Values estimated by a neural network for possibly hypothetical materials (not first-principles results).

monoclinic InP2S4I (C2/m) by ML-DFT (r2SCAN) → estimated bandgap 1.4 eV
orthorhombic Pb2WO4 (Pnc2) by ML-r2SCAN+rVV10 → estimated bandgap 0.0 eV
cubic HfFeRuSi (F-43m) by ML-DFT (r2SCAN) → estimated bandgap 0.6 eV
rhombohedral Cd8Os3Ru5O28 (R-3m) by ML-DFT (r2SCAN) → estimated bandgap 0.0 eV
orthorhombic Sr2GaSi3 (Imm2) by ML-DFT (r2SCAN) → estimated bandgap 0.0 eV
monoclinic YCu11Ga (C2/m) by ML-DFT (r2SCAN) → estimated bandgap 0.0 eV
orthorhombic La3RuAg2 (Immm) by ML-DFT (r2SCAN) → estimated bandgap 0.0 eV
Cd2AlAsS2 (Imm2) by ML-r2SCAN+rVV10 → estimated bandgap 1.5 eV